# Approximate values from a learned model for materials that may not exist (not calculations)

Calculations on the (103) facet of tetragonal CuZnO2 (I-42d, No. 122) with ML-DFT (r2SCAN) yield a γ_surf of 1.15 J m-2.